Values estimated by a neural network for possibly hypothetical materials

Calculations on Si replacing Ga in GaCd2AgSe4 (I-42m) with ML-r2SCAN+rVV10 with HSE06 band edges (remark: further charges may be stable) yield a transition level above valence band (+1/0) of 1.4 eV.
Calculations on CdOHF (P-3m1) (T = 300 K) with ML-r2SCAN+rVV10 yield an isotopically pure lattice thermal conductivity of 5 W/(m K).
With ML-r2SCAN, we obtain for ScGaZr4 (P21/m) a formation energy of -0.2 eV per atom.
Calculations on ordered Hf0.25Ti0.75C (R-3m) with ML-r2SCAN yield a formation energy of -1.0 eV per atom.
With ML-r2SCAN with HSE06 band edges, we obtain for interstitial H in SrCF (C2/m) (growth conditions giving the lowest defect formation energy) (remark: further charges may be stable) a formation energy with Fermi level in mid gap of 0.9 eV.
Calculations on Sr3AsSb(100) (Pnma) (from the bulk band edges) with ML-HSE06 yield an ionization potential of 2.7 eV.
With ML-r2SCAN, we obtain for Ir2Gd5(100) (C2/c) a work function of 2.8 eV.
Calculations on Ir3FeO6 (R3) (T = 300 K) with ML-r2SCAN+U yield an isotopically pure lattice thermal conductivity of 25 W/(m K).
Calculations on the (010) surface of La3Ge4 (Cmcm) with ML-r2SCAN yield a surface energy of 0.7 J/m².
Calculations on PbMgSi2O6 (Ama2) with ML-HSE06 yield an estimated band gap of 5.3 eV.
With ML-HSE06, we obtain for Hf on Dy's site in Dy2OS2 (P21/c) (remark: further charges may be stable; 4f levels left out) a transition level above valence band (+1/0) of 3.2 eV.
With ML-r2SCAN, we obtain for CrPS (P21) a mean electron effective mass of 1.8 electron masses.
With ML-r2SCAN+rVV10 with HSE06 band edges, we obtain for Pnnm OsP2(010) on R-3c InBO3(10-14) a valence offset (film less substrate) of 2.4 eV.
Calculations on Ti3Al2N4(10-11) (P-3m1) with ML-r2SCAN yield a work function of 3.3 eV.
Calculations on ScRh3 in contact with β-Ga2O3(100) with ML-r2SCAN with HSE06 band edges (remark: this method failed a lab check) yield an electron barrier of 0.2 eV.
Calculations on MnGeO3 (R-3) with ML-HSEsol yield a formation energy of -1.9 eV per atom.
Calculations on Zn9Sb5N5 (C222) with an ML model of an optimally tuned hybrid with spin-orbit coupling yield an estimated band gap of 0.3 eV.
With ML-r2SCAN+rVV10, we obtain for Fe3Mn2RbKBr14 (C2/c) a mean electron effective mass of 17 electron masses.
With ML-r2SCAN, we obtain for ErSi on BeTe(110) an interface energy of -0.3 J/m².
With ML-r2SCAN, we obtain for the (110) surface of HfSnGeO6 (P42nm) an ionization potential of 7.7 eV.
Calculations on In4Y3NdO12 (R-3) with ML-r2SCAN+U and HSE06 yield a static dielectric constant of 15.
With ML-r2SCAN+rVV10, we obtain for AgCaSbTe3 (P21/m) a formation energy of -0.7 eV per atom.
Calculations on TaC(100) with a LaN(100) overlayer with ML-r2SCAN+rVV10 (remark: this method failed a lab check) yield a work of separation of 1.5 J/m².
With ML-r2SCAN, we obtain for WCaBa2N4 (Pmn21) an electronic permittivity of 5.1.
With ML-r2SCAN, we obtain for the (001) surface of Mn2Pt5Ge (Pbam) a work function of 4.9 eV.
Calculations on the neutral O vacancy in La2O3 (C2/m) (O-rich limit) with ML-r2SCAN yield a formation energy of 6.5 eV.
Calculations on Ti2Ca7GeH7Br7O13 (C2/m) with ML-r2SCAN yield an electronic permittivity of 3.3.
With ML-r2SCAN with hybrid band edges, we obtain for amorphous Tm2O3 on Si (remark: a learned potential made the glass; this method failed a lab check; 4f levels left out) an electron barrier of 1.6 eV.
Calculations on ordered Ga0.25Al0.75P(010) (Pmn21) (from the bulk band edges) with ML-HSE06 yield an ionization potential of 6.0 eV.
Calculations on C8H18Cl2Cu2S2 (P21/c) with ML-r2SCAN+rVV10 yield a mean electron effective mass of 2.2 electron masses.
Calculations on a La self-interstitial in AuLa3S6 (P-1) with ML-HSE06 (remark: further charges may be stable) yield a transition level above valence band (0/-1) of 1.5 eV.
With ML-r2SCAN, we obtain for NiZn on AlGaAs2(001) an interface energy of 1.0 J/m².